Values estimated by a neural network for known or invented materials (not first-principles results).

When C5H9N2O8Sm in C2221 is calculated with ML-r2SCAN+rVV10, the effective hole mass for density of states calculations is 7.1 m_e. When Cr5Ge in P21/m is calculated with ML-r²SCAN, the magnetization M is 0.001 μ_B/atom. We ran ML-r²SCAN on monoclinic rhodium diarsenide (RhAs₂) in P2₁/c, #14 and found that its absolute infrared intensity of the most intense band is 324 km/mol. When Cu4Ag2O7 in C2 is calculated with ML-r2SCAN+U shifted to the HSE06 gap, the refractive index at a wavelength of 589 nm is 4.02. We ran ML-r2SCAN with HSE06 band edges on a scandium atom occupying a titanium lattice site in orthorhombic potassium metatitanate (K₂TiO₃) in Cmcm, #63 (remark: further charges may be stable) and found that its (+1/0) thermodynamic transition level below the conduction band edge is 4.26 eV. We ran ML-r²SCAN on monoclinic As₅CuSe₈ in C2, #5 and found that its Young's modulus (Y) is 24.3 GPa. When hexagonal magnesium iridium beryllium germanide (Mg₄IrBeGe₂) in P6̄m2, #187 is calculated with ML-r²SCAN, the DOS at E_F is 0.163 per eV per atom. We ran ML-r²SCAN on monoclinic Ac₆Y₄Te₄S₇O₄₄ in C2, #5 and found that its predicted minimum vertical band gap in the presence of SOC is 3.85 eV.